Rough figures, taken from calculations and perturbed at random

Within approximate HSE06, the Mg_Hf-W_Hf complex in monoclinic HfO2 is found to have a binding energy associated with Mg_Hf(-2) + W_Hf(+1) → Mg_Hf–W_Hf(-1) of 0.76 eV.